PtSi₂O₆ [C2/c] was studied in ML-DFT (r2SCAN), where its electronic permittivity equals 3.63.
Within ML-r²SCAN+rVV10, amorphous Fe88Si12 oxynitride with 32% N (remark: a learned potential made the glass) is found to have a Young's modulus of 112 GPa.
AgMg (110) on a N-ended tungsten carbide-type TaN (101̄2) substrate was studied in ML-r²SCAN+rVV10 (remark: this method failed a lab check), where its work of separation equals 1.71 J/m².
SrBr₂ (110) with a CaPdF₆ (011̄2) overlayer was studied in ML-r²SCAN+rVV10 (remark: this method failed a lab check), where its work of separation equals 0.58 J/m².
Within ML-r²SCAN+rVV10 with HSE06 band edges, the Ni (110)–monolayer InSe interface (remark: this method failed a lab check) is found to have an electron barrier of 0.50 eV.
The (10-11) surface of Zr3ScO4 [P-3m1] was studied in ML-DFT (r2SCAN), where its surface energy equals 1.47 J/m2.
Within ML-DFT (r2SCAN), Ca₃Gd₃S₄O₁₅ [P1̄] is found to have a static permittivity of 11.7.
Within ML-DFT (r2SCAN), the (0001) facet of intermetallic La₂VRe₃ [R3̄m] is found to have a surface energy of 1.34 J/m2.
Within ML-DFT (r2SCAN), C₉H₂₁O₄P [P6₃] is found to have a hole mass of 13.7 m_e.
The (31̄2̄1) facet of CaLaAlSiO₆ [R3] was studied in ML-DFT (r2SCAN), where its surface energy equals 1.48 J/m2.
Within ML-r²SCAN+rVV10, NiSi₂ (111) with an Ag₃Sn (100) overlayer, coincidence cell 2 (remark: this method failed a lab check) is found to have a work of separation of 1.64 J/m².
Within ML-DFT (r2SCAN), AcVO₄ (actinium vanadium oxide) [I4₁/amd] is found to have a hole mass of 3.4 m_e.
CaSrZrNbO₆ [F4̄3m] was studied in ML-DFT (r2SCAN), where its predicted band gap equals 0.00 eV.
Within ML-DFT (r2SCAN), amorphous SiO2/HfO2 with an oxide layer of 75% Sn and 25% Tb (remark: a learned potential made the glass; this method failed a lab check; the HfO2 is largely crystalline) is found to have a threshold shift of -0.108 V.
Within ML-hybrid DFT (HSE06), BaCa2MoN4 [Pc] is found to have a predicted band gap of 3.39 eV.
the junction between β-Al₁.₂₅In₀.₂₅Ga₀.₅O₃ and β-(AlₓGa₁₋ₓ)₂O₃ (x = 0.75), strained to β-In₀.₂₅Ga₁.₇₅O₃ (010) was studied in an ML model of a dielectric-dependent hybrid with spin–orbit coupling (remark: this method failed a lab check), where its electron barrier from the first layer into the second equals 0.66 eV.